Neural-network predictions for materials that may not exist.

According to ML-r²SCAN+rVV10, amorphous germanium strontium oxide (Sr/(Ge+Sr) = 0.26) (remark: a learned potential made the glass) has a formation energy E_f of -2.10 eV per atom.

At the ML-r²SCAN+rVV10 level, amorphous zirconium aluminum oxide (Al/(Zr+Al) = 0.38) (remark: a learned potential made the glass) shows a formation energy E_f of -3.51 eV per atom.

At the ML-r²SCAN+rVV10 level, amorphous Zn70Mo19In11 oxide (remark: a learned potential made the glass) shows a formation energy E_f of -1.80 eV per atom.

At the ML-r²SCAN+rVV10 level, amorphous Ga52In23Si15Al10 oxide (remark: a learned potential made the glass) shows a formation energy E_f of -2.22 eV per atom.

According to ML-r²SCAN+rVV10, amorphous titanium tantalum zirconium oxide (Ta/(Ti+Ta+Zr) = 0.4, Zr/(Ti+Ta+Zr) = 0.07) (remark: a learned potential made the glass) has a formation energy E_f of -3.20 eV per atom.

According to ML-r²SCAN+rVV10, a-TaSrON (25.5 at.% Ta, 10.4 at.% Sr, 44.2 at.% O and 19.9 at.% N) (remark: a learned potential made the glass) has a formation energy E_f of -2.57 eV per atom.

According to ML-r²SCAN+rVV10, a-La–H (86 at.% La and 14 at.% H, density 2.653 g/cm³) (remark: a learned potential made the glass) has a formation energy E_f of 0.01 eV per atom.

According to ML-r²SCAN+rVV10, a-Ge–Te–Se (2 at.% Ge, 14 at.% Te and 84 at.% Se) (remark: a learned potential made the glass) has a formation energy E_f of 0.09 eV per atom.

According to ML-r²SCAN+rVV10, amorphous silicon zirconium titanium boron oxide (Zr/(Si+Zr+Ti+B) = 0.26, Ti/(Si+Zr+Ti+B) = 0.24, B/(Si+Zr+Ti+B) = 0.17) (remark: a learned potential made the glass) has a formation energy E_f of -3.13 eV per atom.

At the ML-r²SCAN+rVV10 level, amorphous niobium aluminum zinc phosphorus oxide (Al/(Nb+Al+Zn+P) = 0.27, Zn/(Nb+Al+Zn+P) = 0.18, P/(Nb+Al+Zn+P) = 0.05) (remark: a learned potential made the glass) shows a formation energy E_f of -2.77 eV per atom.

According to ML-r²SCAN+rVV10, amorphous Mg42Si41Ge17 oxide (remark: a learned potential made the glass) has a formation energy E_f of -2.74 eV per atom.

At the ML-r²SCAN+rVV10 level, amorphous hafnium zinc gallium tin oxide (Zn/(Hf+Zn+Ga+Sn) = 0.32, Ga/(Hf+Zn+Ga+Sn) = 0.18, Sn/(Hf+Zn+Ga+Sn) = 0.17) (remark: a learned potential made the glass) shows a formation energy E_f of -2.48 eV per atom.

According to ML-r²SCAN+rVV10, amorphous tin titanium zirconium yttrium oxide (Ti/(Sn+Ti+Zr+Y) = 0.3, Zr/(Sn+Ti+Zr+Y) = 0.23, Y/(Sn+Ti+Zr+Y) = 0.13) (remark: a learned potential made the glass) has a formation energy E_f of -2.97 eV per atom.

According to ML-r²SCAN+rVV10, amorphous silicon potassium aluminum lithium oxide (K/(Si+K+Al+Li) = 0.26, Al/(Si+K+Al+Li) = 0.12, Li/(Si+K+Al+Li) = 0.03) (remark: a learned potential made the glass) has a formation energy E_f of -2.90 eV per atom.

According to ML-r²SCAN+rVV10, amorphous In63Ti19Ta18 oxide (remark: a learned potential made the glass) has a formation energy E_f of -2.40 eV per atom.

According to ML-r²SCAN+rVV10, a-Ge-Si-O (cation ratio Ge:Si = 86:14) (remark: a learned potential made the glass) has a formation energy E_f of -1.89 eV per atom.